Within ML-r2SCAN+rVV10, B0.52Te0.48 glass (1.827 g/cc) (remark: a learned potential made the glass) is found to have an elastic modulus of 43.5 GPa. Within ML-r2SCAN+rVV10, silicon-boron-hydrogen glass (11 at.% Si, 72 at.% B and 17 at.% H, 2.141 g/cc) (remark: a learned potential made the glass) is found to have an elastic modulus of 205 GPa. Se0.61Si0.23Ge0.16 glass was studied in ML-r2SCAN+rVV10 (remark: a learned potential made the glass), where its elastic modulus equals 17.1 GPa. Within ML-r2SCAN+rVV10, Si0.39K0.31B0.3O1.39 glass (remark: a learned potential made the glass) is found to have an elastic modulus of 30.8 GPa.